Estimates, from a fitted model

Columns: ML-estimated band gap energy [eV]; ML-estimated highest phonon frequency [cm⁻¹]; ML-estimated volume per atom [Å³]
GaAs0.9Bi0.1, 0.8, 269, 23.4
Li₂SrSiTe₄, 1.7, 405, 29.2
BaY₄Er₂Zr₃Se₁₆, 1.0, 257, 25.2
AgSe₂, 0.9, 234, 22.7
Y₂ReO₅, 1.1, 776, 12.94
As₂Se₂S [Pnma], 1.9, 330, 25.0
Ca₃Ga₂As₄, 1.2, 280, 24.0
MgAgP, 0.8, 302, 17.99
RbGdTe2, 2.3, 146, 37.5
Eu₀.₃Pr₀.₇V₂BiO₈, 2.5, 918, 14.19
Ag2W(I2O7)2, 3.3, 910, 14.77
Ba₃Mn₂Fe₂Br₂O₁₂, 1.7, 759, 15.38
Co₂Zn₀.₉₅Ca₀.₀₅O₄, 2.0, 671, 9.53
LiCu₃MoSe₄, 1.8, 389, 20.9
CeOF, 3.1, 425, 15.42
La₀.₀₆O₄TaTb₀.₉₄ [C2/c], 4.8, 822, 12.61
Si₂.₇Ge₀.₃Bi₃O₁₀.₅, 4.3, 1052, 13.97
LaMg₀.₀₄Zn₀.₉₆PO, 1.7, 461, 18.12
Cs₂VCdS₃F₇, 2.2, 685, 20.6
GeI3, 2.7, 242, 41.5
Ag₂HgSi₂S₆, 2.4, 595, 21.4
CdIn2Se2.11Te1.89 [I-42m], 1.4, 201, 31.0
Al₄ZnSSb₄ [R3m], 1.4, 408, 27.2
Eu₄Bi₂Mo₂SO₁₄, 1.7, 761, 14.67